Surrogate-model predictions

Within surrogate DFT-r2SCAN, Br interstitial migration in zinc-blende BAs (F-43m) (1- charge state) is found to have a migration barrier of 1.43 eV. Si interstitial migration in zinc-blende ZnTe (F-43m) (2+ charge state) was studied in surrogate DFT-r2SCAN, where its migration barrier equals 0.68 eV. Vacancy-assisted diffusion of substitutional Zn on Si sites in C54 TiSi2 (Fddd) was studied in ML-estimated DFT-r2SCAN, where its migration barrier equals 1.02 eV. Within ML-DFT-HSE06, As interstitial migration in bixbyite In2O3 (Ia-3) (1- charge state) is found to have a migration barrier of 1.56 eV. Within estimated DFT-r2SCAN, Te migration by the interstitial mechanism in TiO2 (I41/amd) (anatase, charge +4) is found to have a migration barrier of 1.67 eV. Within estimated DFT-r2SCAN, Al migration by the interstitial mechanism in ZrSiO4 (I41/amd) (zircon-type, charge +1) is found to have a migration barrier of 1.2 eV.